Formula  Space group  Case  Functional  Result
YPt6B2  P6/mmm  (11-22) surface  ML-RPBE  energy of hydrogen adsorption with the revised Perdew–Burke–Ernzerhof (RPBE) functional -0.38 eV
Ca5Si3NiMoPb2O17(110) surface  P-4  -  ML-RPBE  ΔE_OH* (RPBE) 0.25 eV
Nb2Mn2N3  C2/m  (31-1) surface  ML-r2SCAN  energy of fluorine adsorption with the regularized-restored SCAN (r²SCAN) functional -1.82 eV
FeAl2(100) surface  Fd-3m  -  ML-r2SCAN  energy of hydrogen adsorption with the regularized-restored SCAN (r²SCAN) functional -0.55 eV
ordered FeCo2Sn0.5Ge0.5(001) surface  P4/mmm  -  an ML model of the study of adsorption in HSE06 (starting from r2SCAN's structures)  HSE06 adsorption energy of H -0.55 eV
Mg2Zr9MnAl3(112) surface  Cmcm  -  an ML model of the study of adsorption in HSE06 (starting from r2SCAN's structures)  HSE06 adsorption energy of S -3.67 eV
Li2Pd6B(101) surface  P4/mmm  -  ML-r2SCAN  energy of fluorine adsorption with the regularized-restored SCAN (r²SCAN) functional -1.12 eV
ordered HoGe0.5Si0.5(001) surface  Amm2  -  ML-BEEF-vdW, on RPBE's structures  H adsorption energy (BEEF-vdW) -0.32 eV
Ti5FeIr6  Immm  (114) surface  ML-RPBE  energy of nitrogen adsorption with the revised Perdew–Burke–Ernzerhof (RPBE) functional -1.10 eV
CrCo5Al6(151) surface  Cmmm  -  an ML model of the study of adsorption in HSE06+D4 (starting from r2SCAN's structures)  ΔE_C* (HSE06+D4) 1.74 eV
Ba3La3In2Pt5  Pmm2  (122) surface  an ML model of the study of adsorption in HSE06+D4 (starting from r2SCAN's structures)  ΔE_F* (HSE06+D4) -2.63 eV
Zn3GaAl3(10-10) surface  P6_3/m  -  ML-r2SCAN  energy of hydrogen adsorption with the regularized-restored SCAN (r²SCAN) functional 0.13 eV